Rough figures, taken from calculations and perturbed at random.

Result for Zn dissolved in Co at 550 K, approximate r²SCAN level, segregation energy at the deepest site: -0.08 eV.
The approximate r²SCAN prediction for the segregation energy at the deepest site of N dissolved in W at 400 K is -3.5 eV.
The approximate r²SCAN value of the segregation energy at the deepest site for As dissolved in Co at 900 K is about -0.72 eV.
Entry for Li in Al at 800 K: approximate r²SCAN segregation energy at the deepest site = -0.1 eV.
In the approximate r²SCAN description of vanadium dissolved in Ta at 900 K, the segregation energy at the deepest site is about -0.3 eV.
For Ga dissolved in Ru at 800 K, approximate r²SCAN gives the segregation energy at the deepest site as -0.60 eV.
Approximate r²SCAN predicts the segregation energy at the deepest site for Mn dissolved in Mo at 800 K to be about -0.62 eV.
Approximate r²SCAN segregation energy at the deepest site for Nb dissolved in Au at 500 K: about -0.56 eV.
Using approximate r²SCAN, we find that the segregation energy at the deepest site for La dissolved in W at 850 K is about -3.59 eV.
Result for La in Ti at 900 K, approximate r²SCAN level, segregation energy at the deepest site: -0.72 eV.
Note on Cl in Pt at 450 K: segregation energy at the deepest site with approximate r²SCAN is -1.70 eV.
With approximate r²SCAN, the segregation energy at the deepest site for Se dissolved in Mo at 750 K is -2.0 eV.
